Estimates, from a fitted model

# ML-estimated band gap [eV]; ML-estimated thermal conductivity [W/mK]
Na₀.₉Cs₀.₁H 5.00, 3.16
Gd₀.₉₉Sc₁.₀₁Se₃ 1.24, 1.21
Na₄.₅Mn₀.₅TeO₆ 2.51, 2.20
As₁.₈₄Ge₀.₁₆Te₃ [C2/m] 0.61, 0.91
KNaO₃Si 6.12, 1.98
Cd3SnTe5 0.96, 1.10
BrCa₅O₁₅Re₃ 3.23, 1.90
AlFSeSr 1.69, 2.68
CMnN₂ [Pna2₁] 3.56, 7.7
KLu(SO4)2 7.87, 2.36
Ba₃ClS₄Tl 2.70, 0.73
SbPPd 0.40, 6.8
CsK2Cl3 8.25, 1.82
Ag₂BaF·H₂O 2.59, 1.23
Cu₀.₉₉B₀.₀₁SBiCl₂ [Cmcm] 1.28, 0.81
Cl0.7Br0.3 2.62, 0.99
Mg₂Ge₀.₉V₀.₁O₄ 3.89, 5.5
BaGaKS₃ 3.66, 1.28
As₁₄SrZn 1.09, 1.15
AgHgTe₀.₃AsS₂.₇ 1.77, 0.283
Se₄Sr₃ [I-43d] 1.79, 1.13
ZnInCuS3 2.04, 2.86
Os₀.₉Co₀.₁Sb₂ 0.24, 5.3
HfPb2CI2O5 3.02, 0.83
Ba₂CdCrO₆ 1.70, 2.15
AgAsZn 0.43, 1.57
Ga₂MgSe₆Si 2.85, 1.11
La₀.₉Ho₀.₁F₃ 8.65, 2.73
BiBr₂₁K₆Pt₃ 1.68, 0.486
Cs2Ga0.02Sn0.97I5.98 1.24, 0.426
Ge(Y3O5)4 5.79, 4.58
Y₀.₆Sr₃Bi₀.₄S₃F₃ 2.55, 1.22